These calculated values have been blurred a little, so none is exact

At the approximate HSE06 level, substitutional N on the O site neighboring a vacancy on the Al sublattice in theta-Al2O3 (remark: N_O–v_Al(+2) can rearrange into a lower defect; N_O–v_Al can rearrange into a lower defect; the host may rearrange around v_Al(+1)) shows a binding energy (positive if they attract) (N_O(+1) + v_Al(+1) → N_O–v_Al(+2)) of 5.79 eV.

At the approximate HSE06 level, a vacancy of Si next to interstitial O in 4H-SiC [P63mc] (remark: v_Si–O_i(0) can rearrange into a lower defect; v_Si–O_i can rearrange into a lower defect) shows a transition level above valence band (+1/0) of 1.15 eV.

According to approximate HSE06, migration of the As interstitial in β-Si3N4 (singly positive) has a migration barrier (along [0 0 1]) of 0.09 eV.

According to approximate HSE06, substitutional B on the Si site neighboring substitutional F on the O site in zircon-type HfSiO4 has a binding energy (positive if they attract) (between neutral defects) of 6.47 eV.

At the approximate HSE06 level, substitutional Sn on the In site neighboring substitutional Zn on the In site in bixbyite In2O3 [Ia-3] shows a binding energy (positive if they attract) (Fermi level at mid-gap) of 0.33 eV.

At the approximate HSE06 level, migration of the Ar interstitial in ordered zinc blende InGaAs2 (net charge 0) (remark: In r2SCAN, at the highest saddle, a mostly filled level lies 0.19 eV above the host's conduction edge, so with that method's gap the defect may not hold this charge there) shows a migration barrier (within the (0 0 1) plane) of 0.58 eV.

At the approximate HSE06 level, La on Hf's site next to Mg on Hf's site in HfZrO4 [Pc] (an ordered alloy) shows a binding energy (positive if they attract) (La_Hf(-1) + Mg_Hf(-2) → La_Hf–Mg_Hf(-3)) of -0.38 eV.

At the approximate r2SCAN level, Ru migration by the interstitial mechanism in MoS2 [P63/mmc] (bulk 2H, charge 0) (remark: At the highest saddle the closed shell isn't the lowest electronic state; If the spin changes on the way, to 2 unpaired electrons, the barrier in r2SCAN could be as low as 0.87 eV; If the spin changes on the way, to 2 unpaired electrons, the barrier in HSE06 could be as low as 0.78 eV) shows a migration barrier (within the (0 0 1) plane) of 1.11 eV.

According to approximate HSE06, substitutional Al on the Hf site neighboring substitutional Mg on the Hf site in m-HfO2 (remark: the host may rearrange around Al_Hf–Mg_Hf(0); the host may rearrange around Al_Hf–Mg_Hf(-1)) has a transition level above valence band (0/-1) of 0.69 eV.

At the approximate HSE06 level, substitutional N on the S site neighboring substitutional N on the S site in tungstenite (WS2) [P63/mmc] (remark: N_S–N_S(-2) has its parts in two layers) shows a binding energy (positive if they attract) (Fermi level at mid-gap) of 0.17 eV.

At the approximate HSE06 level, substitutional Be on the B site neighboring a vacancy on the B sublattice in c-BN (remark: Be_B–v_B can rearrange into a lower defect) shows a binding energy (positive if they attract) (Be_B(-1) + v_B(+1) → Be_B–v_B(0)) of 0.54 eV.

At the approximate HSE06 level, Be on Ga's site next to Si on Ga's site in β-Ga2O3 [C2/m] shows a binding energy (positive if they attract) (Be_Ga(0) + Si_Ga(+1) → Be_Ga–Si_Ga(+1)) of -0.07 eV.